| Crystal | Symmetry | Functional | Result |
|---|---|---|---|
| interface between Pt(001) and YF3(010) | - | ML-r²SCAN+rVV10 with HSE06 band edges | n-type barrier height 4.8 eV |
| N2NbZr2 | R-3m, rhombohedral | ML-DFT (r2SCAN) | room-temperature resistivity 31 uOhm cm |